Calculated results with some random noise added

approximate HSE06 run on low quartz (SiO2), C on O's site next to S on O's site (remark: C_O–S_O(-1) has rearranged away from the named sites) finished: energy lowering upon pairing, C_O(-1) + S_O(0) → C_O–S_O(-1) = 0.84 eV